Estimated by a model fitted to DFT

With ML-estimated HSE06, we obtain for the Al$_\text{Zn}$-Sn$_\text{Zn}$ associate in zinc-blende ZnS (remark: shallow levels aren't counted) a trap level E$_t$ − E$_v$ (1+/1-) of 2.95 eV.
With ML-HSE06, we obtain for the Cl$_\text{O}$-Fe$_\text{i}$ associate in A-La$_2$O$_3$ (remark: shallow levels aren't counted) a trap level E$_t$ − E$_v$ (0/1-) of 4.89 eV.